Estimated by a model fitted to DFT

## Ta2B(001) [I4/mcm]/ZrTe3(10-1) [P21/m] interface
estimated r2SCAN+rVV10 results
work of separation W_sep: 2.6 J m-2

## Pnma Pt3Ge2(101) on P-3m1 Tm2O2S(01-11)
estimated r2SCAN+rVV10 results
remark: this method failed a lab check: work of separation
work of separation W_sep: 1.1 J m-2

## Zr5Te6(11-20) [P-3m1]/HoHg(110) [Pm-3m] interface
estimated r2SCAN+rVV10 results
work of separation W_sep: 1.7 J m-2

## Im-3m W(110) on Cmc21 Rb2Se3(010)
estimated r2SCAN+rVV10 results
remark: this method failed a lab check: work of separation
work of separation W_sep: 2 J m-2

## AcH2(111) [Fm-3m]/LiGa(111) [Fd-3m] interface
estimated r2SCAN+rVV10 results
work of separation W_sep: 1.3 J m-2

## FeRh(110) [Pm-3m]/PtSn2(110) [Fm-3m] interface
estimated r2SCAN+rVV10 results
work of separation W_sep: 2.6 J m-2

## TaP(001) [I41md]/BaSnO3(100) [Pm-3m] interface
estimated r2SCAN+rVV10 results
remark: this method failed a lab check: work of separation
work of separation W_sep: 3.6 J m-2

## Ti(10-11) [P63/mmc]/GeSb2Te4(0001) [R-3m] interface
estimated r2SCAN+rVV10 results
remark: this method failed a lab check: work of separation
work of separation W_sep: 2.4 J m-2

## LaTe(100) [Fm-3m]/KCl(100) [Fm-3m] interface
estimated r2SCAN+rVV10 results
remark: this method failed a lab check: work of separation
work of separation W_sep: 0.5 J m-2

## Fe(100) [Im-3m]/PtAl(111) [P213] interface
estimated r2SCAN+rVV10 results
work of separation W_sep: 3.2 J m-2

## TiH2(101) [I4/mmm]/Be(0001) [P63/mmc] interface
estimated r2SCAN+rVV10 results
work of separation W_sep: 2.5 J m-2

## MnAl(001) [P4/mmm]/Cu(111) [Fm-3m] interface
estimated r2SCAN+rVV10 results
work of separation W_sep: 3.1 J m-2